crystal; symmetry; functional; Drude plasma frequency [eV]
PtIrPd2; R3m; ML-r²SCAN; 6.5
Hf3Zn11Cu2Ir4; R-3m; ML-r²SCAN; 3.2
SrMo3Te3; Cmce; ML-r²SCAN+rVV10; 1.6
MgHg12; Im-3; ML-r²SCAN; 4.9
Sr2Ir3Sn; R-3m; ML-r²SCAN; 3.7
Ba4InSn7Ge2Pd8; P21; ML-r²SCAN; 3.3
Ca2MgGa9Co5Sn2; Pmmn; ML-r²SCAN; 2.6
Ti5GaSn3; P63/mcm; ML-r²SCAN; 2.3
GaZr6N3; Imma; ML-r²SCAN; 2.5
Nb4Si12Rh; Pbcm; ML-r²SCAN; 2.4
TlRhUSe3; Cmcm; ML-r²SCAN+rVV10; 1.6
Ca6Pd2Ni; Immm; ML-r²SCAN; 2.5
Ba9Si2GeAs2Au3; P4/mmm; ML-r²SCAN+rVV10; 1.8
BaCu6Pt3Au6; I4/mmm; ML-r²SCAN; 4.4
Y6Ag2Zn; Immm; ML-r²SCAN; 1.6
V2P; P-62m; ML-r²SCAN; 2.2